{"compound": "cubic Li3Sb(110) on zircon-type HfSiO4(101)", "method": "ML-r2SCAN+rVV10 with HSE06 band edges", "valence band offset (Li3Sb relative to HfSiO4) [eV]": 4.93}
{"compound": "hexagonal MoS2(0001) covered by defect chalcopyrite ZnAl2Te4(100)", "method": "ML-r2SCAN+rVV10", "remark": "this method failed a lab check", "interfacial work of separation [J/m^2]": 0.13}
{"compound": "TiCO4", "space_group": "Cmmm", "system": "V on Ti's site", "method": "ML-r2SCAN with HSE06 band edges", "remark": "further charges may be stable", "trap level Et − Ev (0/-) [eV]": 2.33}
{"compound": "Mo7Ge (molybdenum germanide)", "space_group": "P-1", "system": "(-111) face", "method": "ML-DFT-r2SCAN", "work function [eV]": 4.45}